At the ML-r2SCAN+rVV10 level, non-crystalline Hf₀.₈₅B₀.₀₇La₀.₀₈O₁.₉₂₅ (remark: a learned potential made the glass) shows a Young's modulus of 137 GPa.
At the ML-r2SCAN+rVV10 level, non-crystalline Ge₄₂S₅₁Se₇ (remark: a learned potential made the glass) shows a Young's modulus of 26 GPa.
According to ML-r2SCAN+rVV10, amorphous Si59Zr34B7 oxynitride with 26% N (remark: a learned potential made the glass) has a Young's modulus of 107 GPa.
At the ML-r2SCAN+rVV10 level, non-crystalline Si₀.₆₅Ta₀.₂₇Ca₀.₀₈O₂.₀₅₅ (remark: a learned potential made the glass) shows a Young's modulus of 67 GPa.
According to ML-r2SCAN, non-crystalline Hf₃₅Si₅₆Ta₉ (remark: a learned potential made the glass; the modulus is about 15% above a fully relaxed glass's) has a Young's modulus of 152 GPa.
According to ML-r2SCAN+rVV10, non-crystalline Ge₁₈Sb₁₅Se₅₆Te₁₁ (remark: a learned potential made the glass) has a Young's modulus of 17 GPa.
According to ML-r2SCAN+rVV10, amorphous Si37La36Al27 oxynitride with 50% N (remark: a learned potential made the glass) has a Young's modulus of 115 GPa.
According to ML-r2SCAN+rVV10, non-crystalline Zn₀.₅₆Si₀.₂₅La₀.₁₁W₀.₀₈O₁.₄₆₅ (remark: a learned potential made the glass) has a Young's modulus of 78 GPa.
At the ML-r2SCAN+rVV10 level, non-crystalline ZrBSiOxNy (Zr:B:Si = 56:31:13, O:N = 54:46) (remark: a learned potential made the glass) shows a Young's modulus of 129 GPa.
According to ML-r2SCAN+rVV10, non-crystalline Zr₀.₆₅Pb₀.₃₅O₁.₆₅ (remark: a learned potential made the glass) has a Young's modulus of 74 GPa.
According to ML-r2SCAN, amorphous W76N24 (remark: a learned potential made the glass; the modulus is about 15% above a fully relaxed glass's) has a Young's modulus of 237 GPa.
According to ML-r2SCAN+rVV10, non-crystalline Zn₀.₃₅In₀.₂₇Sn₀.₂Ge₀.₁₈O₁.₅₁₅ (remark: a learned potential made the glass) has a Young's modulus of 101 GPa.
At the ML-r2SCAN+rVV10 level, non-crystalline SiHfMgOxNy (Si:Hf:Mg = 54:31:15, O:N = 90:10) (remark: a learned potential made the glass) shows a Young's modulus of 106 GPa.
According to ML-r2SCAN+rVV10, amorphous Sb51As15Te34 (remark: a learned potential made the glass) has a Young's modulus of 26 GPa.
At the ML-r2SCAN level, amorphous Fe43Co47B10 (remark: a learned potential made the glass; the modulus is about 15% above a fully relaxed glass's) shows a Young's modulus of 161 GPa.
According to ML-r2SCAN+rVV10, non-crystalline SiAlWCaOxNy (Si:Al:W:Ca = 58:26:12:4, O:N = 86:14) (remark: a learned potential made the glass) has a Young's modulus of 90 GPa.
According to ML-r2SCAN+rVV10, non-crystalline C–H (93 at.% C and 7 at.% H, 3.084 g/cm3) (remark: a learned potential made the glass) has a Young's modulus of 689 GPa.
According to ML-r2SCAN+rVV10, amorphous B77C13N7H3 at 2.817 g/cm³ (remark: a learned potential made the glass) has a Young's modulus of 491 GPa.
According to ML-r2SCAN+rVV10, amorphous Pb51Te49 oxide (remark: a learned potential made the glass) has a Young's modulus of 30 GPa.
At the ML-r2SCAN level, a-Co₈₄P₁₆ (remark: a learned potential made the glass; the modulus is about 15% above a fully relaxed glass's) shows a Young's modulus of 161 GPa.
According to ML-r2SCAN+rVV10, non-crystalline Zn₀.₆₉B₀.₃₁O₁.₁₅₅ (remark: a learned potential made the glass) has a Young's modulus of 79 GPa.
According to ML-r2SCAN+rVV10, non-crystalline Si₀.₆₅Ca₀.₃₅O₁.₆₅ (remark: a learned potential made the glass) has a Young's modulus of 68 GPa.
At the ML-r2SCAN level, a-Al₄₈Pd₂₁Ti₉Zr₂₂ (remark: a learned potential made the glass; the modulus is about 15% above a fully relaxed glass's) shows a Young's modulus of 118 GPa.
According to ML-r2SCAN+rVV10, non-crystalline Si₀.₆₆Ga₀.₂₉Sr₀.₀₅O₁.₈₀₅ (remark: a learned potential made the glass) has a Young's modulus of 63 GPa.